{"compound": "Nb4Sb3Rh3O22", "space_group": "R3", "method": "ML-DFT (r2SCAN)", "static relative permittivity": 18.6}